Machine-learning estimates for real and hypothetical materials (not calculations):

At the ML-r2SCAN meta-GGA level, hexagonal ScYO₃ (P6₃cm, no. 185) shows a total infrared intensity of 4615 km/mol.